Surrogate-model predictions

With ML-predicted r2SCAN+rVV10, we obtain for a cubic ThN(100)/orthorhombic Cu3Sn(100) junction an ideal work of separation (W_sep) of 2.13 J/m².
Calculations on a bcc Cr(111)/monoclinic Ni3Sn4(20-1) junction with ML-predicted r2SCAN+rVV10 yield an ideal work of separation (W_sep) of 3.57 J/m².
With ML-predicted r2SCAN+rVV10, we obtain for a cubic TaC(100)/chalcopyrite-type CuPN2(101) junction (remark: this method failed a lab check: work of separation) an ideal work of separation (W_sep) of 2.18 J/m².
Calculations on a hcp Er(0001)/CsCl-type TiTc(110) junction with ML-predicted r2SCAN+rVV10 yield an ideal work of separation (W_sep) of 3.62 J/m².
Calculations on a tetragonal CuInSe2(110)/tetragonal PtS(101) junction with ML-predicted r2SCAN+rVV10 yield an ideal work of separation (W_sep) of 0.84 J/m².
With ML-predicted r2SCAN+rVV10, we obtain for a tetragonal CuAl2(110)/cubic ThN(111) junction an ideal work of separation (W_sep) of 2.86 J/m².
With ML-predicted r2SCAN+rVV10, we obtain for an orthorhombic GeS(100)/cubic ZnTe(100) junction an ideal work of separation (W_sep) of 0.39 J/m².
Calculations on a fcc Cu(110)/tetragonal CuBSe2(110) junction with ML-predicted r2SCAN+rVV10 (remark: this method failed a lab check: work of separation) yield an ideal work of separation (W_sep) of 1.26 J/m².
Calculations on Pm-3m ScPd3(110) on R-3c LaCuO3(01-12) with ML-predicted r2SCAN+rVV10 yield an ideal work of separation (W_sep) of 4.44 J/m².
With ML-predicted r2SCAN+rVV10, we obtain for a hexagonal Cd(0001)/cubic Laves phase YRh2(110) junction an ideal work of separation (W_sep) of 2.54 J/m².
Calculations on a rhombohedral Ti8C5(01-15)/4H SiC(10-10) junction with ML-predicted r2SCAN+rVV10 (remark: this method failed a lab check: work of separation) yield an ideal work of separation (W_sep) of 4.57 J/m².
With ML-predicted r2SCAN+rVV10, we obtain for Pb(111) bonded to Y-terminated aluminium diboride-type YB2(0001) (remark: this method has passed no lab check, and failed one on pairs that react) a separation work of 1.77 J/m².
With ML-predicted r2SCAN+rVV10, we obtain for a high-temperature BaSiO3(001)/tetragonal Ca4As2O(001) junction an ideal work of separation (W_sep) of 1.07 J/m².
With ML-predicted r2SCAN+rVV10, we obtain for a face-centered cubic Pb(100)/orthorhombic Mo2C(111) junction an ideal work of separation (W_sep) of 2.36 J/m².
Calculations on a cubic YIr2(100)/orthorhombic Ta3I7(001) junction with ML-predicted r2SCAN+rVV10 (remark: this method failed a lab check: work of separation) yield an ideal work of separation (W_sep) of 0.95 J/m².
Calculations on a 3C-Ag(111)/cubic YNiBi(110) junction with ML-predicted r2SCAN+rVV10 (remark: this method failed a lab check: work of separation) yield an ideal work of separation (W_sep) of 1.69 J/m².